Task: estimate the ML-DD-RSH-CAM with spin-orbit coupling result for SrSnTeO6 in P312.
Answer: estimated E_gap 6.67 eV

Task: estimate the ML-r2SCAN result for a crystalline MoW electrode on amorphous HfO2, interfacial oxygen 4.5 nm⁻² (remark: a learned potential made the glass; this method failed a lab check).
Answer: EWF 4.20 eV

Q: What does ML-r²SCAN+rVV10 give for I41/amd Mo2N(001) on Pm-3m LaAlO3(100), fit 2 (remark: this method failed a lab check)?
A: The separation work is 2.16 J/m2.

Q: What does ML-r²SCAN+rVV10 give for monolayer Bi2Te3 contacted by Pt3Sn (111)?
A: The unrelaxed work of adhesion is 1.13 J/m2.

Q: What does ML-r²SCAN+rVV10 give for RbEu2I5 in P21/c?
A: The electron band mass is 1.24 mₑ.

Task: estimate the ML-HSE06 result for CaLaGaTiO6 in R3.
Answer: estimated E_gap 5.04 eV

Q: What does ML-r²SCAN with HSE06 band edges give for Al substituting for Be in Nb2ZrBeO8 in P2 (remark: further charges may be stable)?
A: The (0/+1) defect level above the top of the valence band is 4.06 eV.

Task: estimate the ML-r2SCAN result for ZnCuMgZr in Fm-3m.
Answer: shear modulus 51 GPa